crystal, symmetry, method, formation energy from the elements [eV/atom]
cesium vanadium oxide (CsV₇O₁₆), "P4̄, no. 81", ML-r2SCAN meta-GGA, -2.6